Estimates for ideal, clean interfaces

* Mo5Si3(100) on top of NbAu2(10-11): ML-estimated r2SCAN+rVV10 work of separation 4.04 J/m²
* FeCo(110) on top of Co2MnSi(211): ML-estimated r2SCAN+rVV10 work of separation 4.23 J/m²
* Re(10-10) on top of Ti3AlN(110): ML-estimated r2SCAN+rVV10 work of separation 4.63 J/m²
* Pm-3m HfIr3(110) on R-3m RbLuSe2(11-20): ML-estimated r2SCAN+rVV10 (remark: this method failed a lab check: work of separation) work of separation 1.64 J/m²
* Mn2Au(001) on top of Be(10-10): ML-estimated r2SCAN+rVV10 work of separation 3.51 J/m²
* NbB2(10-11) on top of PtSe2(0001): ML-estimated r2SCAN+rVV10 work of separation 0.72 J/m²
* TaB(010) on top of Ta(100): ML-estimated r2SCAN+rVV10 work of separation 7.16 J/m²
* K(100) on top of MoO3(100): ML-estimated r2SCAN+rVV10 (remark: this method failed a lab check: work of separation) work of separation 2.57 J/m²